Estimated by a model fitted to DFT

According to ML-DFT-HSE06, the complex formed by Mn in an interstitial position and vanadium in an interstitial position in diamond cubic silicon in Fd3̄m has a binding energy (positive if they attract) (between neutral defects) of 1.29 eV. According to surrogate HSE06, a complex of Bi at a Ge site and Mg replacing a Si atom in SiGe, ordered as zinc blende (the real alloy is random) (remark: shallow levels aren't counted) has a 0/-1 level, VBM-referenced of 0.11 eV. According to estimated HSE06, the Ta_In-Zn_In pair in bixbyite In2O3 has a pair binding energy for a Fermi level at mid-gap of 0.99 eV. At the estimated HSE06 level, an extra, interstitial Li atom paired with interstitial Mn in α-Al2O3 (remark: shallow levels aren't counted) shows a 0/-2 thermodynamic level (from VBM) of 7.93 eV. According to ML-r2SCAN, interstitial W, q = +3 in germanium has a hopping barrier for long-range diffusion of 1.4 eV. At the estimated HSE06 level, the B_C-O_Si pair in zinc-blende SiC (remark: shallow levels aren't counted) shows a transition level above valence band (0/-1) of 1.94 eV. At the ML-estimated r2SCAN level, Ge(i), q = 0 in BeO (wurtzite) shows a kinetic barrier to long-range diffusion of 0.99 eV. According to ML-predicted HSE06, a Li_Mg substitution beside Hf replacing a Mg atom in rock-salt MgO has a charge-conserving binding energy for Hf_Mg(+1) + Li_Mg(-1) → Hf_Mg–Li_Mg(0) of 0.59 eV.